Rough figures, taken from calculations and perturbed at random

Chromium migration by the interstitial mechanism in SiO2 (P3221) (α-quartz, charge +2, unpaired electrons: 4) was studied in approximate HSE06, where its rate-limiting migration barrier (along [0 0 1]) equals 0.7 eV.
Within approximate r2SCAN, Zr in interstitial configuration in the +2 charge state in CaF2 (Fm-3m) (fluorite-type, unpaired electrons: 2) (remark: r2SCAN's barrier changed by -0.58 eV from the smaller supercell to the larger, so it may not be converged in the cell's size; The lowest form's or the saddle's largest moves, in the smaller cell and then in HSE06, add up to over 0.8 Å, so HSE06's value is less sure) is found to have a migration energy (in all three dimensions) of 3.64 eV.
Within approximate HSE06, migration of interstitial Ni in GaN (P63mc) (wurtzite, charge +2, unpaired electrons: 2) is found to have a migration barrier (within the (0 0 1) plane) of 1.37 eV.
Within approximate r2SCAN, H interstitial carrying total charge +1 in InP (F-43m) (zinc-blende) is found to have a long-range migration barrier (in all three dimensions) of 1.17 eV.